Estimates for ideal, clean interfaces

crystal  method  remark  work of separation [J m⁻²]
tetragonal Pd₄Se(001)/hexagonal Ta₄AlC₃(0001)  estimated r²SCAN+rVV10  -  4.87
tetragonal W₅Si₃(101)/cubic DyH₂(110)  estimated r²SCAN+rVV10  -  2.74
cubic ErMg(111)/orthorhombic Sr₂Ge(100)  estimated r²SCAN+rVV10  this method failed a lab check: work of separation  1.4
Os(0001) on LaAlO3(11−20) (rhombohedral perovskite structure)  estimated r²SCAN+rVV10  this method failed a lab check: a work of adhesion's change between two substrates  1.54
Pm-3m YPd3(100) on Fm-3m NiO(100)  estimated r²SCAN+rVV10  this method failed a lab check: work of separation  1.72
cubic LiGa(110)/tetragonal ZnSnSb₂(110)  estimated r²SCAN+rVV10  this method failed a lab check: work of separation  1.46
cubic V(110)/orthorhombic CaSnO₃(001)  estimated r²SCAN+rVV10  this method failed a lab check: work of separation  4.5
cubic ZrMo₂(111)/SnSe(100) [Pnma]  estimated r²SCAN+rVV10  this method failed a lab check: work of separation  2.97